Machine-learning estimates, not calculations

1. CuSe2(010)/TiSi(110) stack: surrogate r²SCAN+rVV10 interface separation energy 2.07 J/m²
2. ScAl3(100)/Sn(110) stack: surrogate r²SCAN+rVV10 interface separation energy 1.69 J/m²
3. TiSi(110)/cubic HfO2(110) stack: surrogate r²SCAN+rVV10 (remark: this method failed a lab check: work of separation) interface separation energy 1.5 J/m²
4. TaN(10-10) [P-62m]/CrO2(101) stack: surrogate r²SCAN+rVV10 interface separation energy 3.63 J/m²